1. interface of Si0.1875Ge0.75Sn0.0625 with Si0.25Ge0.6875Sn0.0625 (substrate: Si0.5Ge0.5(001)): ML-HSE06 with spin–orbit coupling (remark: this method failed a lab check) electron barrier from the first layer into the second -0.03 eV
2. Sc6PS4 (space group Cmcm): ML-r2SCAN+rVV10 shear modulus 53 GPa